Machine-learning estimates, not calculations

surrogate r²SCAN+rVV10 predicts that trigonal PtSe2(0001) deposited on hexagonal MgB2(0001) has a work of separation of 1.2 J/m².